ML estimates for materials that may not exist

When a (0001)-oriented surface of Gd2Mg4CrIn6N10 in R-3m, no. 166 is calculated with an ML model of the study of adsorption in HSE06+D4 (starting from r2SCAN's structures), the adsorption energy of Cl by HSE06+D4 is -1.2 eV. We ran an ML model of the study of adsorption in HSE06+D4 (starting from r2SCAN's structures) on a (201)-oriented surface of SrCa2Pt2 in P4/mbm, no. 127 and found that its adsorption energy of O by HSE06+D4 is -1.5 eV. When a (001)-oriented surface of Mg7Se4 in P21212, no. 18 is calculated with ML-r²SCAN, the adsorption energy of CH3 by r2SCAN is 0.1 eV. When a (10-10)-oriented surface of Ti7CoSn12Mo12As4 in P3m1, no. 156 is calculated with ML-r²SCAN, the adsorption energy of H by r2SCAN is -0.9 eV. When a (010)-oriented surface of Th5ZrN5 in C2/m, no. 12 is calculated with ML-RPBE, the adsorption energy of OH by RPBE is -1.9 eV. When the (210) surface of Co2Zr8ZnSb5 in I422 is calculated with ML-RPBE, the adsorption energy of H by RPBE is -1.0 eV. When the (001) surface of InTi5S8 in C2/m is calculated with ML-RPBE, the adsorption energy of OH by RPBE is -0.3 eV. We ran ML-RPBE on the (102) surface of Ca10Mg10Te19O in P-1 and found that its adsorption energy of H2O by RPBE is -0.8 eV. When a (10-14)-oriented surface of BaPb(BO3)2 in R-3, no. 148 is calculated with an ML model of the study of adsorption in HSE06+D4 (starting from r2SCAN's structures), the adsorption energy of H by HSE06+D4 is -1.4 eV. When the (100) surface of LaRhTiO6 in C2 is calculated with ML-r²SCAN, the adsorption energy of O by r2SCAN is 2.8 eV. When the (113) surface of La2SrCo18 in P4/mmm is calculated with ML-RPBE, the adsorption energy of H by RPBE is -0.5 eV. When a (010)-oriented surface of MgGeN2 in Pna21, no. 33 is calculated with an ML model of the study of adsorption in HSE06+D4 (starting from r2SCAN+rVV10's structures), the adsorption energy of O by HSE06+D4 is 1.8 eV. When a (110)-oriented surface of Sc7Zn4Co2Ni7 in P4/mbm, no. 127 is calculated with ML-RPBE, the adsorption energy of H by RPBE is -0.8 eV. When the (110) surface of Cu2LiGa in Fm-3m is calculated with ML-r²SCAN, the adsorption energy of O by r2SCAN is -0.5 eV. We ran ML-RPBE on a (100)-oriented surface of Rh24Pd5 in I-43m, no. 217 and found that its adsorption energy of N by RPBE is -0.3 eV. We ran ML-RPBE on a (001)-oriented surface of Tm3NaSc2O8 in C2/c, no. 15 and found that its adsorption energy of N by RPBE is 2.1 eV. We ran an ML model of the study of adsorption in HSE06 (starting from r2SCAN+rVV10's structures) on a (101)-oriented surface of Cu15PtGa4 in P4/mmm, no. 123 and found that its adsorption energy of O by HSE06 is 0.8 eV. We ran ML-r²SCAN on the (321) surface of ZnNi7O12 in Im-3 and found that its adsorption energy of NH3 by r2SCAN is -1.4 eV. When a (01-18)-oriented surface of HfTaC2 in R-3m, no. 166 is calculated with ML-BEEF-vdW, on RPBE's structures, the adsorption energy of H by BEEF-vdW is 0.0 eV. We ran ML-RPBE on a (100)-oriented surface of Pt2Cu3Sb2 in Cmcm, no. 63 and found that its adsorption energy of O by RPBE is 1.4 eV. When the (100) surface of Ti6In5Au2 in P-1 is calculated with ML-RPBE, the adsorption energy of Cl by RPBE is -1.8 eV. When a (123)-oriented surface of Ba2Ni2Ga in Immm, no. 71 is calculated with ML-r²SCAN, the adsorption energy of N by r2SCAN is -0.8 eV. We ran ML-RPBE on a (2-1-11)-oriented surface of Ni2Cu7 in P-31m, no. 162 and found that its adsorption energy of N by RPBE is 0.7 eV. We ran ML-RPBE on a (101)-oriented surface of Hf2Sn3O10 in P42/nmc, no. 137 and found that its adsorption energy of O by RPBE is 2.8 eV.